Compound  Space group  Functional  Hole mass [m_e]
IrSb<sub>3</sub>S<sub>6</sub>  No. 11  ML-r2SCAN+rVV10  1.05
RbHg(NO<sub>3</sub>)Br<sub>2</sub>  No. 194  ML-r2SCAN+rVV10  13.5